Estimates for ideal, clean interfaces

{"formula": "Pnma Ni3B(010) on Cmc21 Al4CO4(110)", "xc": "ML-predicted r2SCAN+rVV10", "remark": "this method failed a lab check: work of separation", "W_sep [J m-2]": 1.47}
{"formula": "hexagonal Zr5Ge3(10-10)/Cu3Au-type VIr3(100) interface", "xc": "ML-predicted r2SCAN+rVV10", "W_sep [J m-2]": 5.24}
{"formula": "cubic Mo3Ge(111)/hexagonal ScAl3C3(0001) interface", "xc": "ML-predicted r2SCAN+rVV10", "remark": "this method failed a lab check: work of separation", "W_sep [J m-2]": 2.96}
{"formula": "Sc(0001) on ZrSi(111) (FeB structure)", "xc": "ML-predicted r2SCAN+rVV10", "remark": "this method has passed no lab check, and failed one on pairs that react", "W_sep [J m-2]": 3.03}
{"formula": "Pm-3m HoTl(100) on Ibam Ba2ZnBi2(010)", "xc": "ML-predicted r2SCAN+rVV10", "remark": "this method failed a lab check: work of separation", "W_sep [J m-2]": 1.28}
{"formula": "R-3m LiPb(10-11) on P63/mmc Ru(0001)", "xc": "ML-predicted r2SCAN+rVV10", "W_sep [J m-2]": 2.5}
{"formula": "B2 NdHg(100)/cubic PbSe(110) interface", "xc": "ML-predicted r2SCAN+rVV10", "remark": "this method failed a lab check: work of separation", "W_sep [J m-2]": 1.97}
{"formula": "cubic FeNi3(110)/rhombohedral Ga2O3(01-12) interface", "xc": "ML-predicted r2SCAN+rVV10", "remark": "this method failed a lab check: work of separation", "W_sep [J m-2]": 2.16}
{"formula": "high-temperature hexagonal BaAl2O4(0001)/cubic InSb(111)B interface", "xc": "ML-predicted r2SCAN+rVV10", "W_sep [J m-2]": 0.76}
{"formula": "TiSi2(001) [Fddd]/hexagonal Hf5Al3N(0001) interface", "xc": "ML-predicted r2SCAN+rVV10", "W_sep [J m-2]": 3.41}
{"formula": "P-3m1 MgBr2(0001) on P4/nmm LaCuOS(001)", "xc": "ML-predicted r2SCAN+rVV10", "W_sep [J m-2]": 0.33}
{"formula": "hexagonal Pd2Ge(11-21)/tetragonal MgF2(101) interface", "xc": "ML-predicted r2SCAN+rVV10", "remark": "this method failed a lab check: work of separation", "W_sep [J m-2]": 0.47}
{"formula": "half-Heusler TaRuSb(110)/orthorhombic Rb2P3(111) interface", "xc": "ML-predicted r2SCAN+rVV10", "W_sep [J m-2]": 1.63}
{"formula": "P-6m2 TaN(10-11) on F-43m AlP(110)", "xc": "ML-predicted r2SCAN+rVV10", "remark": "this method failed a lab check: work of separation", "W_sep [J m-2]": 2.49}
{"formula": "orthorhombic ZnSiN2(120)/tetragonal Ca4As2O(001) interface", "xc": "ML-predicted r2SCAN+rVV10", "W_sep [J m-2]": 1.32}
{"formula": "AgMg(110) coating on CaF2(110) (fluorite type)", "xc": "ML-predicted r2SCAN+rVV10", "remark": "this method failed a lab check: a work of adhesion's change between two substrates", "W_sep [J m-2]": 0.65}
{"formula": "Fm-3m Co2MnAl(110) on Pm-3m BaSnO3(100)", "xc": "ML-predicted r2SCAN+rVV10", "remark": "this method failed a lab check: work of separation", "W_sep [J m-2]": 2.51}
{"formula": "Pm-3m Cu3Au(110) on P-3m1 Ta2C(0001)", "xc": "ML-predicted r2SCAN+rVV10", "W_sep [J m-2]": 4.03}
{"formula": "cubic ZnS(111)B/orthorhombic LaAsTe(001) interface", "xc": "ML-predicted r2SCAN+rVV10", "W_sep [J m-2]": 1.17}
{"formula": "orthorhombic SiSe2(010)/cubic SrCl2(111) interface", "xc": "ML-predicted r2SCAN+rVV10", "W_sep [J m-2]": 0.2}
{"formula": "Pnma SrZnO2(001) on Fm-3m ThO2(111)", "xc": "ML-predicted r2SCAN+rVV10", "W_sep [J m-2]": 1.5}
{"formula": "cubic Ta3Al2C(100)/cubic LaNi2(100) interface", "xc": "ML-predicted r2SCAN+rVV10", "W_sep [J m-2]": 3.85}
{"formula": "Fm-3m La(110) on R-3c PrAlO3(11-20)", "xc": "ML-predicted r2SCAN+rVV10", "remark": "this method failed a lab check: work of separation", "W_sep [J m-2]": 2.12}
{"formula": "β-MoTe2(001)/cubic Cs2SnCl6(111) interface", "xc": "ML-predicted r2SCAN+rVV10", "remark": "this method failed a lab check: work of separation", "W_sep [J m-2]": 0.25}